Surrogate-model predictions

Pm-3m LaPb3(110) on Pm-3m PrMg(111) by estimated r²SCAN+rVV10 -> work of separation 1.88 J/m²
SrS2(112) [I4/mcm]/Bi2O2Se(103) [I4/mmm] by estimated r²SCAN+rVV10 -> work of separation 0.82 J/m²
CrSb(0001) [P63/mmc]/ZrSiS(001) [P4/nmm] by estimated r²SCAN+rVV10 -> work of separation 0.98 J/m²
AuI(001) [P42/ncm]/ZnWO4(010) [P2/c] by estimated r²SCAN+rVV10 -> work of separation 0.26 J/m²